# Estimates from a network trained on simulations for materials that may not exist

Within ML-r²SCAN with HSE06 band edges, Co at the Ta position in TaYO₄ in C2/c (remark: further charges may be stable) is found to have an acceptor ionization energy (0/-1) of 1.39 eV.
monolayer MoSi₂N₄ contacted by Td-WTe₂ was studied in ML-r²SCAN+rVV10, where its work of adhesion W_adh for rigid separation equals 0.26 J/m2.
Mg₂Y₃La₂BrO₉ in P2₁/c was studied in ML-r²SCAN+rVV10 and HSE06, where its low-frequency dielectric constant equals 21.4.
a-Si₀.₄₃Mg₀.₂₉Y₀.₂₈O₁.₅₇ was studied in ML-HSE (remark: a learned potential made the glass), where its estimated energy gap including band tails equals 5.54 eV.
SnLi₂TeS₂ in Cm was studied in ML-r²SCAN+rVV10, where its electron effective mass m* equals 0.50 m_0.
Within ML-r²SCAN, Sn₄PtRh₃Ca₂ in Fm3̄m is found to have an estimated band-gap energy of 0.00 eV.
the interface between CoPd and amorphous SiO₂ was studied in ML-r²SCAN (remark: a learned potential made the glass), where its work of adhesion Wad for rigid separation equals 0.48 J/m2.
Within ML-HSE, Zn₂MgRb₂S₄ in C2/m is found to have a clamped-ion dielectric permittivity ε(∞) of 4.23.
a-Nb₀.₇₇La₀.₂₃O₂.₂₇ was studied in ML-r²SCAN (remark: a learned potential made the glass), where its static dielectric constant ε0 equals 23.1.
Within ML-r²SCAN+rVV10 with HSE06 band edges, the Al(111)–AlF₃(011̄2) (rhombohedral trifluoride structure) interface is found to have a Schottky barrier height for electrons of 1.67 eV.
Zn₂YGdAs₂O₂ in P4mm was studied in ML-r²SCAN0, where its clamped-ion dielectric permittivity ε(∞) equals 8.1.
Pd₃Cu₅Ba₁₀N₂ in R3̄m was studied in ML-r²SCAN, quasi-harmonic to first order, where its direction-averaged linear expansion coefficient αL(300 K) computed with the r2SCAN functional equals 17.0 10⁻⁶/K.
Within ML-DD-RSH-CAM, an Ag interstitial in AgErS₂ in I4₁md (remark: further charges may be stable; 4f levels left out) is found to have a trap level Et − Ev (+1/0) of 2.42 eV.
the Zn₀.₂₅Mg₀.₇₅S₀.₆₂₅Te₀.₃₇₅/ZnSTe (Te content 68.75%) interface, pseudomorphic on AlP(001) was studied in ML-HSE06 + SOC (remark: this method failed a lab check), where its conduction band offset of ZnS₀.₃₁₂₅Te₀.₆₈₇₅ with respect to Zn₀.₂₅Mg₀.₇₅S₀.₆₂₅Te₀.₃₇₅ equals 0.08 eV.
SrNb3In4 in P4/mmm was studied in ML-r²SCAN, where its bare plasma frequency ωpl equals 3.68 eV.
Within ML-r²SCAN, Ru₂LaSrSi₂ in P4mm is found to have a modulus of rigidity of 36.1 GPa.
Within ML-r²SCAN+rVV10, a-Sn₀.₅₁Zr₀.₃₆Zn₀.₀₇Ga₀.₀₆O₁.₉ (remark: a learned potential made the glass) is found to have a volumetric mass density of 6.04 g/cm³.
Within ML-r²SCAN, Sn₂AlZr₅ in I422 is found to have a formation energy of -0.57 eV atom⁻¹.
Cᵢ diffusion in C₁₇H₁₄ClNO₅ in P1̄ (ion charge: 4, path: the easiest) was studied in ML-r²SCAN on a learned potential's paths, where its migration barrier equals 0.81 eV.
Within ML-r²SCAN, Ca₃Ni₂Fe₂ in Cmmm is found to have a bare plasma frequency ωpl of 3.14 eV.
Within ML-r²SCAN, a neutral O vacancy in NbSr₂BaO₅ in Immm (O-rich) is found to have an E_f of 6.21 eV.
Within ML-r²SCAN+rVV10, the (100) surface of Rb3AuO in Pm-3m is found to have a surface energy σ of 0.29 J/m2.
Within ML-r²SCAN, the (001) facet of CsB₃O₅ in P2₁2₁2₁ is found to have an ionisation energy of 5.75 eV.
Nb₂TaLiK₂O₆ in P6₃/mmc was studied in ML-r²SCAN, where its modulus of rigidity equals 106 GPa.